Learned estimates of DFT results

Si0.74Sc0.18Sr0.08O1.198N0.421 glass by ML-DFT-HSE06 (remark: a learned potential made the glass) → predicted band gap including tail states 4.46 eV